A fitted model's guesses

According to ML-r²SCAN, amorphous As66Ti34 oxide (remark: a learned potential made the glass) has an energy of formation (E<sub>form</sub>) of -2.2 eV atom⁻¹.